At the ML-DFT-r2SCAN level, AuAl5Se8 (space group F-43m) shows an energy harvesting figure of merit in the optimum orientation of 0.13 GPa.
At the ML-DFT-r2SCAN level, ZnGa₄HgSe₄S₄ (space group P1) shows an energy harvesting figure of merit in the optimum orientation of 0.59 GPa.
According to ML-DFT-r2SCAN, Mg5TeS4 (space group P3m1) has an energy harvesting figure of merit in the optimum orientation of 3.10 GPa.
At the ML-r²SCAN+rVV10 and r²SCAN level, In₇OsAs₈S₃₂ (space group C2) shows an energy harvesting figure of merit in the optimum orientation of 0.69 GPa.
According to ML-DFT-r2SCAN, BaGe₂Te₃ (space group P4₁2₁2) has an energy harvesting figure of merit in the optimum orientation of 0.00 GPa.
According to ML-DFT-r2SCAN, LaYO₂Se (space group P2₁) has an energy harvesting figure of merit in the optimum orientation of 2.89 GPa.
At the ML-r²SCAN+U and HSE06 level, DyNiO₄ (space group I4₁22) shows an energy harvesting figure of merit in the optimum orientation of 0.21 GPa.
At the ML-DFT-r2SCAN level, In₃AsO₃ (space group Cm) shows an energy harvesting figure of merit in the optimum orientation of 4.41 GPa.
According to ML-r²SCAN+rVV10 and r²SCAN, defect chalcopyrite MgGa₂Se₄ has an energy harvesting figure of merit in the optimum orientation of 0.39 GPa.
According to ML-DFT-r2SCAN, BaCa3Si2 (space group Pmc21) has an energy harvesting figure of merit in the optimum orientation of 0.50 GPa.
At the ML-DFT-r2SCAN level, Na₄SnSe₄ (space group P4̄2₁c) shows an energy harvesting figure of merit in the optimum orientation of 0.72 GPa.
At the ML-DFT-r2SCAN level, BaZn₃O₄ (space group P6̄2c) shows an energy harvesting figure of merit in the optimum orientation of 3.15 GPa.